formula  space group  method  bulk modulus B [GPa]
orthorhombic Nb2Ni3Ru3  Pmmm, orthorhombic  ML-r²SCAN  259
hexagonal La3Hf2Zr4Tc9  P63/mmc, hexagonal  ML-GGA-PBEsol  156
Sc6AsSb2S3  C2/m  ML-r²SCAN  87
rhombohedral Zr12AlGe5  R-3m, rhombohedral  ML-r²SCAN  117
NiMo3C3  P3112  ML-r²SCAN  308
orthorhombic Ag5CrF8  Pnnm, orthorhombic  ML-r²SCAN  58
orthorhombic NaPtRhO4  Pmmn, orthorhombic  ML-r²SCAN  93
orthorhombic TbCoGe3  Pbcm, orthorhombic  ML-r²SCAN  111